## KSc2AlCr4O11 [C2/m, No. 12]
ML-r2SCAN+U results
ΔE to next CB (same spin): 0.03 eV

## Cs24Mg7CdCl40 [P-1]
ML-r2SCAN with spin–orbit coupling results
conduction-band spin-splitting coefficient α: 0.0000 eV Å

## Na2LaNpS4 [P2/m, No. 10]
ML-r2SCAN+rVV10 results
electron effective mass for density of states calculations: 0.97 m₀

## Zr4WHfC2N2 [Pmma, No. 51]
ML-r2SCAN results
cohesion energy: 7.47 eV per atom